Machine-learning estimates, not calculations

A defect pair of Al-site P and Al-site Y in theta-Al$_{2}$O$_{3}$ was studied in ML-predicted HSE06 (remark: shallow levels aren't counted), where its ε(+2/0) − E$_{v}$ equals 4.27 eV. Within ML-HSE06, a defect pair of Ge-site Ta and the N interstitial in argutite (GeO$_{2}$) (remark: shallow levels aren't counted) is found to have an ε(+1/0) − E$_{v}$ of 1.87 eV. Within surrogate HSE06, a defect pair of Zr-site Ga and the C interstitial in monoclinic ZrO$_{2}$ (remark: shallow levels aren't counted) is found to have an ε(0/−1) − E$_{v}$ of 3.44 eV. Within ML-estimated HSE06, a defect pair of In-site Ba and In-site Nb in c-In$_{2}$O$_{3}$ (remark: shallow levels aren't counted) is found to have an ε(+2/+1) − E$_{v}$ of 0.23 eV. Within ML-estimated HSE06, a defect pair of Ga-site Li and Ga-site Ti in wurtzite GaN (remark: shallow levels aren't counted) is found to have an ε(+1/0) − E$_{v}$ of 0.15 eV. Within estimated HSE06, Lu on Hf's site next to Sn on Hf's site in monoclinic HfO2 (P21/c) (remark: shallow levels aren't counted) is found to have an ε(+1/0) − E$_{v}$ of 0.24 eV. Within surrogate HSE06, Mg on B's site next to Na on B's site in BN (F-43m) (remark: shallow levels aren't counted) is found to have an ε(+1/0) − E$_{v}$ of 0.4 eV. A defect pair of Si-site Mn and the Na interstitial in zircon-type HfSiO$_{4}$ was studied in estimated HSE06 (remark: shallow levels aren't counted), where its ε(−1/−2) − E$_{v}$ equals 5.9 eV. Within estimated HSE06, a defect pair of C-site N and C-site Pt in 4H-SiC (remark: shallow levels aren't counted) is found to have an ε(+2/+1) − E$_{v}$ of 0.98 eV. Within estimated HSE06, a defect pair of Te-site I and a Zn vacancy in cubic ZnTe (remark: shallow levels aren't counted) is found to have an ε(0/−1) − E$_{v}$ of 0.19 eV. Sn on Ga's site next to interstitial Cr in beta-Ga2O3 (C2/m) was studied in ML-predicted HSE06 (remark: shallow levels aren't counted), where its ε(+2/+1) − E$_{v}$ equals 3.28 eV. Within ML-predicted HSE06, a defect pair of N-site Si and the Cl interstitial in wurtzite AlN (P6$_{3}$mc, hexagonal) (remark: shallow levels aren't counted) is found to have an ε(0/−2) − E$_{v}$ of 4.22 eV. Within ML-predicted HSE06, Y on Ca's site next to a vacancy of Ca in CaF2 (Fm-3m) (remark: shallow levels aren't counted) is found to have an ε(+1/0) − E$_{v}$ of 1.35 eV. A defect pair of Y-site Mg and Y-site Zr in cubic Y$_{2}$O$_{3}$ (Ia$\bar{3}$, cubic) was studied in ML-HSE06 (remark: shallow levels aren't counted), where its ε(0/−1) − E$_{v}$ equals 5.36 eV. A defect pair of Hf-site Ti and the Li interstitial in ordered Hf$_{0.5}$Zr$_{0.5}$O$_{2}$ (Pc, monoclinic) (compositionally ordered alloy) was studied in ML-HSE06 (remark: shallow levels aren't counted), where its ε(+2/+1) − E$_{v}$ equals 0.48 eV. A defect pair of O-site S and Si-site Sr in low quartz (SiO$_{2}$) was studied in ML-predicted HSE06 (remark: shallow levels aren't counted), where its ε(+2/+1) − E$_{v}$ equals 1.69 eV.